Si/Si0.34375Ge0.65625 on Si0.25Ge0.75(001) was studied in ML-HSE06+SOC (remark: this method failed a lab check), where its conduction band step from Si to Si0.34375Ge0.65625 equals 0.60 eV. Within ML-r2SCAN, monoclinic Mg2TiSiN4 [#14] is found to have a mean linear CTE at 300 K of 4.3 ppm/K. Within ML-r2SCAN, tetragonal Ag2GaBS4 [#82] is found to have a conduction-band effective mass of 0.230 mₑ. Within ML-r2SCAN+rVV10, a-AlGaInOx (Al:Ga:In = 38:34:28) (remark: a learned potential made the glass) is found to have a dens. of 4.98 g/cm^3. Ag2HgGeSeS3 [Pc] was studied in ML-r2SCAN+rVV10, where its estimated bandgap equals 0.72 eV. Within ML-r2SCAN+rVV10, BaSr3Ti4O12 [Cmme] is found to have a conduction-band effective mass of 0.69 mₑ. Within ML-r2SCAN with HSE06's shift, amorphous Hf80Ti13Lu7 oxide (remark: a learned potential made the glass; this method failed a lab check) is found to have an estimated Tauc optical gap of 4.38 eV. Within ML-r2SCAN, tetragonal Ti4AlSi4 [#139] is found to have a bulk modulus of 144 GPa. Within ML-r2SCAN, TiTa3Mn2 [P4/mmm] is found to have a bulk modulus of 210 GPa. Within ML-r2SCAN, trigonal Sr6Li3Ni14B10 [#164] is found to have an estimated bandgap of 0.00 eV. Within ML-r2SCAN, rhombohedral Ni2YAl3 [#166] is found to have a G of 77 GPa. Within ML-r2SCAN, the (010) orthorhombic NbIrCd3 surface [#63] is found to have a vacuum work function of 3.92 eV. Within ML-r2SCAN+rVV10, amorphous Sn75B17S8 oxide (remark: a learned potential made the glass) is found to have a Young's modulus (Y) of 104 GPa. Within ML-r2SCAN+rVV10 with HSE06 band edges, P-62m TaN(11-20) on P-3m1 SrMg2Bi2(0001) (remark: this method failed a lab check) is found to have a Schottky barrier to the conduction band of 1.11 eV. the (112) tetragonal AgAu6Bi surface [#123] was studied in ML-r2SCAN, where its vacuum work function equals 4.72 eV. β-(In0.125Ga0.875)2O3/β-AlGaO3 on β-Al0.5Ga1.5O3(−201) was studied in an ML model of a dielectric-dependent hybrid+SOC (remark: this method failed a lab check), where its valence band step from β-AlGaO3 to β-In0.25Ga1.75O3 equals 0.37 eV. Within ML-r2SCAN+rVV10, triclinic C14H10BrN3O3 [#1] is found to have an effective mass of a hole (m*h) of 7.8 mₑ. Within ML-r2SCAN, Fe0.96Ge0.04 amorphous alloy (remark: a learned potential made the glass) is found to have a dens. of 7.63 g/cm^3. Within ML-r2SCAN, the (110) orthorhombic ScMn3Si surface [#63] is found to have a vacuum work function of 3.53 eV. a-In0.54Si0.24Sr0.22O1.51 was studied in ML-r2SCAN+rVV10 (remark: a learned potential made the glass), where its dens. equals 5.28 g/cm^3. Within ML-r2SCAN, NaFeB2O5 [P-1] (remark: without LO-TO splitting) is found to have a top zone-centre optical mode of 1429 cm⁻¹. orthorhombic RbGd2CuSe4 [#63] was studied in ML-r2SCAN+rVV10 and PBEsol, where its low-frequency dielectric constant equals 15.2. Within ML-r2SCAN and r2SCAN+rVV10, TlBiP2H6Br6 [P-1] is found to have a low-frequency dielectric constant of 11.5. Within ML-G0W0 with spin-orbit coupling, rhombohedral Y2Bi12HfRuO24 [#148] is found to have an estimated bandgap of 1.91 eV.